{"formula": "CdSnP2", "sg": "P-4m2", "case": "(110) surface, from the bulk band edges", "xc": "ML-HSE06 hybrid DFT", "ionization energy [eV]": 5.4}